Machine-learning estimates for real and hypothetical materials (not calculations):

ML-r²SCAN predicts that Ti$_{2}$GaP [P-6m2, No. 187] has a cell volume per atom of 16.1 A^3/atom.